Estimates for ideal, clean interfaces

* TiAlN2(001) [rock salt (100)]/CoSn(10-10): ML-predicted r2SCAN+rVV10 work of interfacial separation 2.38 J m⁻²
* CrB(010)/rhombohedral BaTiO3(11-20): ML-predicted r2SCAN+rVV10 (remark: this method failed a lab check: work of separation) work of interfacial separation 1.48 J m⁻²
* YSb(100)/RuO2(100): ML-predicted r2SCAN+rVV10 work of interfacial separation 2.04 J m⁻²
* P63/mcm Hf5Si3(10-11) on P21/c PrCuS2(001): ML-predicted r2SCAN+rVV10 (remark: this method failed a lab check: work of separation) work of interfacial separation 2.24 J m⁻²
* Fm-3m CdO(100) on Fm-3m SrSe(100): ML-predicted r2SCAN+rVV10 work of interfacial separation 0.69 J m⁻²
* WC(10-10)/ZrRh3(100): ML-predicted r2SCAN+rVV10 work of interfacial separation 5.81 J m⁻²
* KTbS2(10-14)/SrF2(110): ML-predicted r2SCAN+rVV10 work of interfacial separation 0.71 J m⁻²
* WC(10-11)/LaB6(111): ML-predicted r2SCAN+rVV10 work of interfacial separation 3.05 J m⁻²
* Pm-3m RuAl(100) on C2/m TaSb2(10-1): ML-predicted r2SCAN+rVV10 work of interfacial separation 3.87 J m⁻²
* SrPd5(11-21)/TmTl(111): ML-predicted r2SCAN+rVV10 work of interfacial separation 3.17 J m⁻²
* Nd2O3(0001)/cubic ZnS(111)B: ML-predicted r2SCAN+rVV10 work of interfacial separation 0.73 J m⁻²
* Fm-3m Ir2P(110) on Pm-3m LaSn3(110): ML-predicted r2SCAN+rVV10 work of interfacial separation 2.52 J m⁻²
* FeNi(001)/Mo3Si(110): ML-predicted r2SCAN+rVV10 work of interfacial separation 5.04 J m⁻²
* Ni3N(10-11)/InPO4(112): ML-predicted r2SCAN+rVV10 (remark: this method failed a lab check: work of separation) work of interfacial separation 1.63 J m⁻²
* Fm-3m Cu(100) on Pm-3m ErMg(100): ML-predicted r2SCAN+rVV10 work of interfacial separation 2.83 J m⁻²
* TiRe(111)/As2Te3(001): ML-predicted r2SCAN+rVV10 (remark: this method failed a lab check: work of separation) work of interfacial separation 3.77 J m⁻²
* Al(100)/AlTi4N3(0001): ML-predicted r2SCAN+rVV10 work of interfacial separation 4.26 J m⁻²
* TiAl(101) on an In2O3(11−20) (corundum structure) substrate: ML-predicted r2SCAN+rVV10 (remark: this method failed a lab check: a work of adhesion's change between two substrates) work of separation (WoS) 3.26 J m⁻²
* NdB6(111)/HfIr3(111): ML-predicted r2SCAN+rVV10 work of interfacial separation 4.44 J m⁻²
* MoSi2(110)/ZrAl3(101): ML-predicted r2SCAN+rVV10 work of interfacial separation 3.03 J m⁻²
* CsAu(110)/GdAlO3(001): ML-predicted r2SCAN+rVV10 work of interfacial separation 0.35 J m⁻²
* Ir2Si(010)/TiSe(10-10): ML-predicted r2SCAN+rVV10 work of interfacial separation 2.27 J m⁻²
* Sm(0001)/ScPt(111): ML-predicted r2SCAN+rVV10 work of interfacial separation 2.95 J m⁻²
* Fm-3m Ni(111) on Im-3m W(110): ML-predicted r2SCAN+rVV10 work of interfacial separation 5.28 J m⁻²